Neural-network predictions.

Formula & Symmetry & System & Method & Remark & Result \\
\hline
Ba$_{0.5}$Ca$_{0.5}$Sn$_{0.5}$Ti$_{0.5}$O$_3$/SrSnO$_3$ interface, coherently strained to (001)-oriented LaScO$_3$ & - & - & an ML model of a dielectric-dependent hybrid + spin-orbit coupling & this method failed a lab check & conduction-band edge of SrSnO$_3$ above that of Ba$_{0.5}$Ca$_{0.5}$Sn$_{0.5}$Ti$_{0.5}$O$_3$ -0.89 eV \\
orthorhombic K$_2$UOSe$_3$ & Immm & - & ML-r²SCAN & - & modulus of rigidity (G) 14.8 GPa \\
CaF2 & Fm-3m & interstitial Ca, in the growth that favours it most & ML-r2SCAN with HSE06 band edges & further charges may be stable & defect formation energy with E$_F$ halfway between the VBM and CBM -1.64 eV \\
HgCdTe$_2$(100) [zincblende (110)] with an AgLaOS(102) overlayer & - & - & ML-r2SCAN+rVV10 with HSE06 band edges & - & valence-band edge of AgLaOS above that of HgCdTe$_2$ -0.57 eV \\
cubic Er$_4$CuS$_3$ & Pm$\bar{3}$m & - & ML-r²SCAN & - & heat of formation -1.72 eV per atom \\
triclinic Ti$_3$Co$_9$Se$_{13}$S$_3$ & P1 & Vac$_\text{Se}^{0}$, Se-rich & ML-r²SCAN & - & energy of formation 2.68 eV \\
monoclinic SrMg$_3$Ti$_8$Ga$_4$N$_{16}$ & C2 & (310) surface & ML-r²SCAN & - & γ$_{surf}$ 1.33 J/m2 \\
monoclinic Co$_2$CaSn$_2$O$_4$ & Cm & - & ML-r2SCAN+rVV10 & - & estimated electronic band gap 0.00 eV \\
amorphous Si46Ta36La18 oxide & - & - & ML-r²SCAN & a learned potential made the glass & formation energy per atom (ΔE$_f$) -3.08 eV per atom \\
ZnTe/In$_{0.5}$Al$_{0.5}$As$_{0.8125}$P$_{0.1875}$ interface, coherently strained to (110)-oriented InP & - & - & ML-HSE06 + spin-orbit coupling & this method failed a lab check & valence-band edge of ZnTe above that of In$_{0.5}$Al$_{0.5}$As$_{0.8125}$P$_{0.1875}$ 0.41 eV \\
Na2SnUF8 & Pmmm & - & ML-r2SCAN+U & - & heat of formation -3.32 eV per atom \\
tetragonal CaSm$_6$In & P4/mmm & - & ML-r²SCAN & - & modulus of rigidity (G) 22.0 GPa \\
orthorhombic SrAu$_2$Hf$_4$ & Cmmm & - & ML-r2SCAN+rVV10 & - & estimated electronic band gap 0.00 eV \\
orthorhombic Ti$_3$InGaZn$_2$ & Imm2 & - & ML-r²SCAN & - & heat of formation -0.28 eV per atom \\
ZrGa & I41/amd & (100) surface & ML-r²SCAN & - & γ$_{surf}$ 1.93 J/m2 \\
trigonal Ba$_3$CePu$_2$O$_9$ & P$\bar{3}$m1 & - & ML-r²SCAN & - & ε$_∞$ (r2SCAN) 4.94 \\
Lu15TaW7TcO48 & P1 & - & ML-r²SCAN & without LO-TO splitting & top zone-centre optical mode 879 cm-1 \\
a-C$_{42}$Cr$_{14}$H$_{38}$O$_6$ (2.367 g/cc) & - & - & ML-r2SCAN+rVV10 & a learned potential made the glass & Young's modulus of elasticity 222 GPa \\
hexagonal BaSrY$_2$Ag$_2$S$_6$ & P$\bar{6}$m2 & - & ML-r²SCAN & - & effective mass of electrons 0.70 m0 \\
BaGeSiS4 & P21/m & S vacancy & ML-HSE06 & further charges may be stable & (−/0) CTL above the VBM 2.88 eV \\
Zr2GeSi3 & Pmmn & - & ML-r²SCAN & - & α$_V$/3 at 300 K 9.2 10⁻⁶/K \\
MgO4Zn & Amm2 & - & ML-r²SCAN & - & heat of formation -1.27 eV per atom \\
monoclinic Y$_2$O$_2$(SO$_4$) & C2/c & - & ML-r2SCANh & - & ε(0) 12.6 \\
Y2SeS2 & Immm & - & ML-G0W0 with spin-orbit coupling & - & estimated electronic band gap 3.40 eV \\
Li2GeS3 & Cc & interstitial Ge & ML-HSE06 & further charges may be stable & (0/+) CTL above the VBM 1.90 eV \\
GaAs(110) with an AuCu$_3$ overlayer & - & - & ML-r²SCAN & - & interfacial energy γ 0.97 J/m2 \\
monoclinic Lu$_2$OS$_2$ & C2/m & (11$\bar{1}$) surface & ML-r2SCAN+D4 & - & ionization potential (IP) 5.98 eV \\
BAs(001) with an Y$_3$Si$_5$ overlayer & - & - & ML-r²SCAN & - & interfacial energy γ 0.15 J/m2 \\
Ti2IrGa & P312 & - & ML-r²SCAN & - & heat of formation -0.74 eV per atom \\
Al0.625Ga0.375As/Ge on Ge(001) & - & - & ML-HSE06 + spin-orbit coupling & this method failed a lab check & conduction-band edge of Ge above that of Al$_{0.625}$Ga$_{0.375}$As -0.20 eV \\
tetragonal HfNi$_2$Si$_2$ & I4/mmm & - & ML-r²SCAN & without LO-TO splitting & top zone-centre optical mode 499 cm-1 \\
tetragonal zirconia-structured ZrO$_2$(001)/Bi(0001) interface & - & - & ML-r2SCAN+rVV10 & this method failed a lab check & interfacial work of separation 0.35 J/m2 \\